non-crystalline Zr₁₂Y₁₂Sn₁₁.₃O₆₄.₇
functional: ML-r2SCAN with HSE06's shift
remark: a learned potential made the glass; this method failed a lab check
estimated Tauc gap: 4.35 eV

Pnma Ca2SiO4(010) on I41/a HfSiO4(112)
functional: ML-r2SCAN+rVV10 with HSE06 band edges
valence offset (film less substrate): 0.42 eV

HfO₂–Ca₃W interface
functional: ML-r²SCAN
remark: a learned potential made the glass
unrelaxed work of separation: 2.93 J/m²

C₁₃H₉Fe₂NO₆Se (P-1, #2)
functional: ML-HSE
estimated band gap: 3.31 eV

InGaP₂ with a TiO₂ overlayer
functional: ML-r2SCAN with hybrid band edges
remark: a learned potential made the glass; this method failed a lab check
electron barrier: 0.57 eV

Pm-3n W(100) on top of C2/m As₂Te₃(001), lattice match 2
functional: ML-r2SCAN+rVV10
remark: this method failed a lab check
work of separation: 3.10 J/m²

amorphous Si12As78Te10
functional: an ML model of a learned potential
density: 4.47 g/cm³

LaNbO₄ (P2₁/c, #14), (010)-oriented surface
functional: ML-r²SCAN
ionization potential: 6.83 eV

Ba3CaHg2At4O4 (C2/m)
functional: ML-r2SCAN+rVV10
hole mass: 1.21 m_e

Lu₃Sc₂Te₆Pb₄ (R-3m, #166)
functional: ML-r2SCAN+rVV10
plasma frequency: 2.89 eV

Zr₂InGa₂ (P4/mbm, #127)
functional: ML-r²SCAN
shear modulus: 67 GPa

ScNi on Ge(111)
functional: ML-r²SCAN
interface energy: -0.66 J/m²

Sr3MoO6 (R-3), La on Sr's site
functional: an ML model of the study of a defect (r2SCAN, against HSE06's band edges)
remark: further charges may be stable
defect's formation energy in mid-gap, under the growth that favours it: -1.05 eV

CaSe (Fm-3m, #225), neutral Se monovacancy, Se-rich
functional: ML-r²SCAN
formation energy: 5.16 eV

La10O10TeS4 (P-3m1), (01-15) surface
functional: ML-r²SCAN
ionization potential: 3.76 eV

KBaHgBi (F-43m)
functional: ML-r²SCAN
hole mass: 0.37 m_e

Pm-3m NbRh₃(100)/Fm-3m SrS(100) stack
functional: ML-r2SCAN+rVV10 with HSE06 band edges
remark: this method failed a lab check
electron barrier: 0.48 eV

Cu₃ZnO₄ (P-43n, #218)
functional: ML-r²SCAN
remark: without LO-TO splitting
highest zone-center phonon frequency: 580 cm⁻¹

Fe₅Ge (P-3m1, #164)
functional: ML-GGA-PBEsol
resistivity at 300 K: 23.7 μΩ cm

CaSiN₂ (P2₁/c, #14), N monovacancy
functional: ML-r2SCAN with HSE06 band edges
remark: further charges may be stable
transition level above valence band (+1/0): 3.15 eV

NiSi₂(110)–1L-Sb₂Te₃ interface
functional: ML-r2SCAN+rVV10
unrelaxed work of separation: 0.56 J/m²

C₁₂H₁₁Br₂N₅O₂ (Imm2, #44)
functional: ML-r2SCAN+rVV10
mean electron effective mass: 6.4 electron masses

Cr in Ag at 400 K
functional: ML-r²SCAN
free energy of segregation to grain boundaries: -0.04 eV

Rb₁₉Bi₇P₂Au₈ (P6₃/mmc, #194)
functional: ML-HSE
estimated band gap: 1.09 eV